1. monoclinic Sc3Zn2AgS2O13 in P2_1/c: ML-r2SCAN CBM effective mass 1.03 m_e